1. Ga8Rb7CsSe16 in P-3m1, #164: ML-r²SCAN+rVV10 shifted to the HSE06 gap zero-frequency electronic birefringence Δn(0) 0.042